These calculated values have been blurred a little, so none is exact

theta-Al2O3 in C2/m, vacancy of Al next to interstitial H; approximate HSE06; transition level above valence band (+1/0) 0.45 eV
m-hafnium oxide, Sc–F defect pair (Sc_Hf–F_O); approximate HSE06 (remark: at or just beyond a band edge in HSE06); transition level above valence band (-1/-2) 5.97 eV
aluminum nitride, N–Zr defect pair (N_i–Zr_Al); approximate HSE06; transition level above valence band (+1/0) 1.63 eV
baddeleyite (zirconia), Ca–C defect pair (Ca_Zr–C_O); approximate HSE06 (remark: the host may rearrange around C_O–Ca_Zr(+2)); transition level above valence band (+4/+2) 3.21 eV